These calculated values have been blurred a little, so none is exact

With approximate HSE06, we obtain for the C-In pair (C_O–In_Hf) in m-HfO2 (remark: the host may rearrange around C_O–In_Hf(+2)) a complex binding energy (energy released on pairing) for Fermi energy at mid-gap of 1.36 eV.
Calculations on the Ga-O pair (Ga_In–O_i) in c-In2O3 with approximate HSE06 yield a complex binding energy (energy released on pairing) for Fermi energy at mid-gap of 0.55 eV.